Ba2RhF7 (P21/c) was studied in ML-DFT-HSE06, where its refractive index equals 1.588.

Within ML-DFT-r2SCAN, Ir6CuAu2 (P42/nnm) is found to have a mean interband ε2 from 800 to 2500 nm of 89.1.

As on Sn's site in Ti2SnO6 (P2/c) was studied in ML-DFT-HSE06 (remark: further charges may be stable), where its transition level below conduction band (+1/0) equals 0.66 eV.

Se20H18N2O6 (P-1, no. 2) was studied in ML-r2SCAN+rVV10, where its gap slope with pressure equals -114 meV/GPa.

Rb2Si5TeP2O15 (Pbcm) was studied in ML-DFT-r2SCAN, where its electron polaron binding equals 228 meV.

Within ML-DFT-r2SCAN, Sm2GeO4Se (Pbcm, no. 57) is found to have an electron mass (along c) of 0.70 m_e.

Within ML-DFT-r2SCAN, Ru8Ag3Ca3 (Immm, no. 71) is found to have an absorption of a small sphere in water (400 to 700 nm) of 12.2 μm²/μm³.

a-ZrLuOx (Zr:Lu = 55:45) was studied in ML-r2SCAN with HSE06's shift (remark: a learned potential made the glass; this method failed a lab check), where its refractive index at 633 nm equals 2.092.